README: all listed values are machine-learned estimates of what the stated method would give and should not be cited as calculations or measurements. Some random noise has been added.

The ML-r2SCAN work of separation after relaxation for a film of Ir(001) on Li2CO3(001) (zabuyelite structure) with 2/3 ML of S at the interface (remark: not checked against measurements) is 0.1 J/m2.
Within the ML-r2SCAN+rVV10 approximation, the separation energy per unit area (after relaxation, impurity kept on the side that minimizes the energy) for rock salt-type MgO(001) coated with Au(001), with a sheet density of 3.8e14 Al atoms per cm² at the boundary (remark: this method failed a lab check: a work of adhesion's change between two substrates) takes the value 0.9 J/m².
For a system consisting of substitutional Se on the Si site at the buried interface of amorphous HfO2-covered Si(001) (remark: an idealized interface; a learned potential made the glass), the ML-r2SCAN interface segregation energy (lowest-energy interface site minus semiconductor bulk site) is -0.9 eV.
The pair dissociation energy (energy needed to split the neutral pair into isolated neutral defects) obtained with ML-HSE06 for Nb on the Al sublattice and Se on the O sublattice in adjacent positions in the θ-Al2O3 lattice is -0.3 eV.
For a complex of one C atom in place of a host O atom and a single Na interstitial at nearest-neighbour separation in wurtzite BeO, the binding energy (neutral pair relative to its separate neutral parts, positive if bound) expected from ML-HSE06 is about 5.60 eV.
Using ML-HSE06, we find that the pair binding energy (neutral charge states, negative if unbound) for SiGe, ordered as zinc blende (the real alloy is random) with one Ru atom in an interstitial position sitting right next to interstitial Mn is 1.3 eV.
The ML-HSE06 prediction for the binding energy (drop in energy from two distant neutral defects to one neutral pair) of the nearest-neighbour pair of F on a host lattice site and an interstitial Na atom in Si (Fd-3m) is about 2.3 eV.
In the ML-HSE06 description of the nearest-neighbour configuration of one Sr atom in place of a host Si atom and Cr substituting for Si in SiGe (F-43m), the association energy (energy released on pairing, with all species neutral) is 1.3 eV.
The work of separation (relaxed separated slabs minus the joined interface, per unit area, with the impurity on its preferred side) that ML-r2SCAN+rVV10 assigns to the W(110)/rock salt-type ZrC(001) stack with 1 ML of Zr between the layers (remark: this method has passed no lab check, and failed one on pairs that react) is 2.8 J/m2.
For the neutral binding energy (referenced to the two isolated neutral defects, positive if pairing is favoured) for the Zn_i defect immediately neighbouring interstitial B in CeO2, the ML-HSE06 value is -0.3 eV.
The ML-r2SCAN data give the segregation energy (negative when the best interface site is more stable than a site inside the semiconductor) for the Na_i defect at the interface between IrSi and SiGe(110) (remark: an idealized interface) as about -2.39 eV.
Entry for an extra Zn atom between lattice sites trapped by a cluster of one Bi substituted next to a vacancy in Ge (Fd-3m): ML-HSE06 trapping energy (energy released when the neutral cluster binds one more neutral interstitial) = about 3.9 eV.
ML-HSE06 puts the binding energy (drop in energy from two distant neutral defects to one neutral pair) for the nearest-neighbour configuration of the Cr_i defect and Ca occupying one Si site in silicon at about 2.7 eV.
The ML-r2SCAN number for the relaxed separation work (lower of the values for leaving the impurity on the film or on the substrate) of Hf-ended SrHfO3(101) (orthorhombic perovskite structure) covered first with 12.1 atoms/nm² of O and then with W(110) (remark: not checked against measurements) is about 0.77 J/m².
As for Si (Fd-3m) containing Sb substituting for Si and one Ba atom in place of a host Si atom as nearest neighbours, the defect binding energy (pair and separate parts all uncharged, positive means bound) with ML-HSE06 comes out at about 1.6 eV.
[ML-HSE06] The binding energy (neutral pair relative to its separate neutral parts, positive if bound) for the Sc-on-Ge substitution with the Ba-on-Si substitution as its nearest neighbour in SiGe, ordered as zinc blende (the real alloy is random) is 2.73 eV.
